Estimated by a model fitted to DFT

With ML-predicted r2SCAN+rVV10, we obtain for an I4/mcm CoSn2(110)/P4_2/mnm IrO2(110) stack a separation work of 2.26 J m⁻².
With ML-predicted r2SCAN+rVV10, we obtain for a P6_3/mmc Ru(10-10)/C2/c BiVO4(010) stack (remark: this method failed a lab check: work of separation) a separation work of 1.45 J m⁻².
With ML-predicted r2SCAN+rVV10, we obtain for a Cmc2_1 Gd3GaO6(110)/Pnnm RuSb2(110) stack a separation work of 0.56 J m⁻².
Calculations on a Pnma IrGe(001)/Cmc2_1 Zn2PN3(100) stack with ML-predicted r2SCAN+rVV10 (remark: this method failed a lab check: work of separation) yield a separation work of 1.71 J m⁻².
With ML-predicted r2SCAN+rVV10, we obtain for a P6_3/mmc Tl(0001)/F-43m CdTe(111)B stack (remark: this method failed a lab check: work of separation) a separation work of 0.65 J m⁻².
With ML-predicted r2SCAN+rVV10, we obtain for P6/mmm LaCu2(10-11) on R-3m RbHoSe2(0001) (remark: this method failed a lab check: work of separation) a separation work of 0.35 J m⁻².
Calculations on rhombohedral perovskite-structured LaAlO3(11−20) covered by Sn(100) with ML-predicted r2SCAN+rVV10 (remark: this method failed a lab check: a work of adhesion's change between two substrates) yield an ideal work of separation (W_sep) of 0.67 J m⁻².
Calculations on a P4_2/mnm V8N(100)/R-3m CuInO2(11-20) stack with ML-predicted r2SCAN+rVV10 (remark: this method failed a lab check: work of separation) yield a separation work of 3.71 J m⁻².
With ML-predicted r2SCAN+rVV10, we obtain for a P-3m1 Sb2Te(0001)/I4/mmm Mn3Ga(001) stack a separation work of 1.69 J m⁻².
Calculations on a P-3m1 Sb2Te(0001)/Pm-3m MgAu(100) stack with ML-predicted r2SCAN+rVV10 yield a separation work of 1.16 J m⁻².
With ML-predicted r2SCAN+rVV10, we obtain for P63/mmc PtSn(10-11) on P63/m LaBr3(10-10) (remark: this method failed a lab check: work of separation) a separation work of 0.54 J m⁻².
With ML-predicted r2SCAN+rVV10, we obtain for Pm-3n Nb3Au(100) on Pnma PtGe(001) a separation work of 3.69 J m⁻².
Calculations on a Fd-3m Bi2Ru2O7(111)/Fd-3m C(111) stack with ML-predicted r2SCAN+rVV10 (remark: this method failed a lab check: work of separation) yield a separation work of 4.73 J m⁻².
Calculations on a Fm-3m Cs2PtCl6(100)/Cmc2_1 K2S3(010) stack with ML-predicted r2SCAN+rVV10 yield a separation work of 0.42 J m⁻².
Calculations on a Pnma TiB(001)/I4/mmm Sr4P2O(001) stack with ML-predicted r2SCAN+rVV10 (remark: this method failed a lab check: work of separation) yield a separation work of 1.67 J m⁻².
Calculations on Si-terminated X1 oxyorthosilicate-structured La2SiO5(010) covered by Ti(0001) with ML-predicted r2SCAN+rVV10 (remark: this method failed a lab check: a work of adhesion's change between two substrates) yield an ideal work of separation (W_sep) of 1.72 J m⁻².
With ML-predicted r2SCAN+rVV10, we obtain for a Fm-3m Ni(100)/P6_3/m Nb3Se4(10-10) stack a separation work of 2.13 J m⁻².
Calculations on a P4_2/m PdS(101)/P6_3/mmc GaSe(0001) stack with ML-predicted r2SCAN+rVV10 yield a separation work of 0.32 J m⁻².
With ML-predicted r2SCAN+rVV10, we obtain for a Pm-3m AuZn(100)/R-3m RbSmS2(10-14) stack (remark: this method failed a lab check: work of separation) a separation work of 1.07 J m⁻².
Calculations on a Fm-3m Co2MnSn(100)/C2/m CuAl(001) stack with ML-predicted r2SCAN+rVV10 yield a separation work of 3.98 J m⁻².
With ML-predicted r2SCAN+rVV10, we obtain for a P-3m1 Ge2As2Te5(0001)/Fm-3m Rb2PtCl6(111) stack a separation work of 0.29 J m⁻².
With ML-predicted r2SCAN+rVV10, we obtain for an I4/mcm Ta2Si(101)/P-42_1m BaTe3(101) stack (remark: this method failed a lab check: work of separation) a separation work of 1.98 J m⁻².
Calculations on a R-3m MoB2(01-12)/I4/mmm HfH2(112) stack with ML-predicted r2SCAN+rVV10 yield a separation work of 3.09 J m⁻².
With ML-predicted r2SCAN+rVV10, we obtain for a P3_121 GeO2(10-10)/R-3m Ba3V2O8(0001) stack a separation work of 0.72 J m⁻².
With ML-predicted r2SCAN+rVV10, we obtain for Pnnm NiSb2(010) on I41md TaP(101) a separation work of 1.72 J m⁻².
Calculations on a P6_3/mmc V2GaC(0001)/R-3m RbLuS2(0001) stack with ML-predicted r2SCAN+rVV10 (remark: this method failed a lab check: work of separation) yield a separation work of 0.37 J m⁻².
Calculations on rutile-structured ZnF2(110) covered by Cd(0001) with ML-predicted r2SCAN+rVV10 (remark: this method failed a lab check: a work of adhesion's change between two substrates) yield an ideal work of separation (W_sep) of 0.5 J m⁻².
Calculations on P42/nmc HfO2(001) on P2/c InTaO4(010) with ML-predicted r2SCAN+rVV10 yield a separation work of 2.13 J m⁻².
With ML-predicted r2SCAN+rVV10, we obtain for a P6_3/mmc AlTi4N3(0001)/C2/m GaTe(20-1) stack (remark: this method failed a lab check: work of separation) a separation work of 1.95 J m⁻².
Calculations on an I4/mmm TiAl3(101)/R-3m LiPb(11-20) stack with ML-predicted r2SCAN+rVV10 yield a separation work of 1.6 J m⁻².
Calculations on Cmcm ZrGe2(010) on I-4 Cu2ZnGeTe4(001) with ML-predicted r2SCAN+rVV10 (remark: this method failed a lab check: work of separation) yield a separation work of 1.77 J m⁻².
With ML-predicted r2SCAN+rVV10, we obtain for an I4/mmm Sr4P2O(101)/P3_121 B2O3(01-11) stack a separation work of 1.11 J m⁻².